Surrogate-model predictions for materials that may not exist

Formula & Space group & Functional & Reflectance (450 nm) [%] \\
\hline
Ir-Pd-Ga compound IrPd$_{4}$Ga$_{3}$ & R$\bar{3}$m & ML-r2SCAN & 49.6 \\